These calculated values have been blurred a little, so none is exact.

Checked the approximate r2SCAN+rVV10 with HSE06 band edges valence band offset (ZnSiO3 relative to RuSi) for a film of ZnSiO3(110) on RuSi(100) and got -3.21 eV.
Checked the approximate r²SCAN impurity transfer energy from bulk InP to bulk In0.5Ga0.5As for In0.5Ga0.5As on InP(001) with H incorporated interstitially at the interface (areal density 1.43 × 10¹⁴ cm⁻²) and got about -0.1 eV.
Density functional theory with approximate r2SCAN+rVV10 puts the ideal work of separation for Fd-3m HfW2(100) on I4/mmm Ba4Sb2O(001) (remark: this method failed a lab check: work of separation) at about 1.79 J m⁻².
Within the approximate r²SCAN approximation, the impurity segregation energy (interface minus bulk GaAs) for magnesium substituted for aluminum or gallium at the interface between Al0.5Ga0.5As and the GaAs(001) substrate (areal density 1.56 × 10¹⁴ cm⁻²) takes the value about 0.09 eV.
Property: band offset shift (Si0.5Ge0.5 − Si); system: the oxygen interstitial defect at the interface formed by Si0.5Ge0.5 on the (110) face of silicon (areal density 1.19 × 10¹⁴ cm⁻²) (remark: the alloy is an ordered stand-in); approximate r²SCAN value: -0.01 eV.
The lowest energy found relative to the nearest-neighbour configuration for defects 4.81 Å apart in charge state -1 that approximate r²SCAN assigns to a fluorine-for-oxygen substitution complexed with a strontium-for-zirconium substitution in monoclinic zirconium dioxide (P2_1/c, No. 14) is about 0.60 eV.
We consider a cadmium-for-gallium substitution complexed with a zinc-for-gallium substitution in wurtzite gallium nitride (P6_3mc, No. 186), for which the approximate HSE06 (0/-1) acceptor level above the valence band is about 0.50 eV.
Modelling a Sc2O3/InGaAs2 gate stack (remark: this method failed its lab check) with approximate r2SCAN with hybrid band edges, after melting in r2SCAN, one finds that the ΔEc (Sc2O3 relative to InGaAs2) is about 2.1 eV.
With approximate HSE06, the 3D migration energy barrier Em for Ar_i diffusion in cadmium telluride (F-43m, No. 216, zinc-blende, charge state 0) is 0.9 eV.
Our approximate r2SCAN+rVV10 with HSE06 band edges estimate of the conduction band offset (BaTiO3 relative to Cs2S3) for a film of tetragonal BaTiO3(100) on Cs2S3(010) is -1.1 eV.
Here the segregation energy from bulk Si for an interfacial B_Ge or B_Si defect in the Ge/Si(111) heterostructure (areal density 1.95 × 10¹⁴ cm⁻²) is given by approximate HSE06 as -0.56 eV.
For reference, the approximate HSE06+SOC conduction band offset (Zn0.3125Mg0.6875Te relative to Cd0.375Mg0.625Te) for Cd0.375Mg0.625Te/Zn0.3125Mg0.6875Te on CdTe(001) is about 0.1 eV.
